ML estimates for real and hypothetical materials (not calculations)

formula & symmetry & case & method & r2SCAN-calculated hydrogen adsorption energy ΔE_H [eV] \\
\hline
Nb3Zn3N & Fd-3m & (211) surface & ML-DFT-r2SCAN & -1.31 \\